Approximate values from a learned model for real and hypothetical materials (not simulated directly).

Q: What does ML-r²SCAN+rVV10 give for CoPt₃Te₈ (#82)?
A: The absorptive part of the interband relative permittivity at 1.5 eV is 27.

Task: estimate the ML-r2SCAN result for YMg₁₁Al (#12).
Answer: absorptive part of the interband relative permittivity at 1.5 eV 45